KBe16Sb5O28 (space group R-3m) by ML-r²SCAN → hole mass 4.2 m_e
trigonal Mg4InPSe4 (space group P3m1, trigonal) by ML-r2SCAN+rVV10 → hole mass 1.16 m_e
Cs2Mg2Te3 (space group C2/m) by ML-r2SCAN+rVV10 → hole mass 1.25 m_e
monoclinic GeB4O8 (space group C2, monoclinic) by ML-r²SCAN → hole mass 4.5 m_e
Fr2YInBr6 (space group Fm-3m) by ML-r2SCAN+rVV10 → hole mass 0.60 m_e
AgCu3O2 (space group C2) by ML-r²SCAN → hole mass 1.48 m_e
monoclinic strontium gadolinium tungsten oxide Sr2GdWO6 (space group C2/m, monoclinic) by ML-r2SCAN+U → hole mass 5.3 m_e
triclinic B4H4O4Cl2 (space group P1, triclinic) by ML-r2SCAN+rVV10 → hole mass 3.3 m_e
ScIn5S9 (space group P63cm) by ML-r²SCAN → hole mass 2.02 m_e
rhombohedral cesium lanthanum oxide CsLaO2 (space group R-3m, rhombohedral) by ML-r2SCAN+rVV10 → hole mass 2.21 m_e
Sc2CuTi4O12 (space group Pccn) by ML-r²SCAN → hole mass 10.2 m_e
triclinic C11H10MoVO4Ru (space group P-1, triclinic) by ML-r2SCAN+rVV10 → hole mass 20.4 m_e
PtSi3P2 (space group P1) by ML-r²SCAN → hole mass 0.34 m_e
monoclinic cesium sodium oxide Cs3NaO2 (space group C2/m, monoclinic) by ML-r2SCAN+rVV10 → hole mass 5.9 m_e
LiAlF4 (space group P4/mbm) by ML-r²SCAN → hole mass 4.8 m_e
monoclinic BiVSiO6 (space group C2/c, monoclinic) by ML-r2SCAN+rVV10 → hole mass 0.84 m_e
rhombohedral silver aluminum fluoride AgAlF6 (space group R-3, rhombohedral) by ML-r²SCAN → hole mass 8.7 m_e
cubic Cs2ZnRu(CN)6 (space group Fm-3m, cubic) by ML-r²SCAN → hole mass 2.50 m_e
monoclinic lead cadmium chloride Pb3CdCl8 (space group C2/m, monoclinic) by ML-r2SCAN+U+rVV10 → hole mass 1.96 m_e
tetragonal NH4AlHfO4 (space group I-4, tetragonal) by ML-r2SCAN, averaged at 300 K, over all directions → mean hole mass 3.8 mₑ
CoSbS (space group Pbca) by ML-r²SCAN → hole mass 0.72 m_e
HfZrN4O14 (space group R3) by ML-r²SCAN → hole mass 18.9 m_e
Be5Zn2Hg5Te12 (space group P-1) by ML-r2SCAN+rVV10 → hole mass 0.53 m_e
triclinic KBaP3O9 (space group P-1, triclinic) by ML-r2SCAN+rVV10 → hole mass 11.8 m_e
CdMnSiO5 (space group P-1) by ML-r2SCAN+U → hole mass 3.8 m_e
triclinic Zn9Sn3Te8Se4 (space group P1, triclinic) by ML-r2SCAN+rVV10 → hole mass 0.52 m_e
tetragonal Ag2HgSiS4 (space group I-42m, tetragonal) by ML-r²SCAN → hole mass 1.08 m_e
triclinic C24H20Br2N2O4 (space group P-1, triclinic) by ML-r2SCAN+rVV10 → hole mass 7.9 m_e
(NH4)3Ta2(NH)3Br7 (space group F222) by ML-r2SCAN+rVV10 → hole mass 4.4 m_e
rhombohedral sodium magnesium chloride Na2Mg3Cl8 (space group R-3m, rhombohedral) by ML-r²SCAN → hole mass 4.0 m_e
monoclinic scandium manganese nickel oxide Sc2Mn3NiO10 (space group Cc, monoclinic) by ML-r2SCAN+U → hole mass 6.1 m_e
Ca2YSe4 (space group P-1) by ML-r²SCAN → hole mass 1.25 m_e